W6O9(BO3)N (P-6, hexagonal) was studied in ML-r²SCAN (remark: without LO-TO splitting), where its highest optical phonon frequency at Γ equals 1179 cm-1.
Within ML-r2SCAN+U, BaCr2RuO6 (C2/m, monoclinic) is found to have an estimated energy gap of 0.61 eV.
Ba8SrV4Bi3O4F24 (P21, monoclinic) (temp. 300 K) was studied in ML-r2SCAN+rVV10, where its κL (isotopically pure) equals 1.01 W/mK.
Within ML-r2SCAN with HSE06 band edges, a hafnium-site vacancy in SrHfSe3 (Pnma, orthorhombic) (defect formation energy minimized over growth conditions) (remark: further charges may be stable) is found to have a formation energy ΔEf with the Fermi level at the center of the bandgap of 1.75 eV.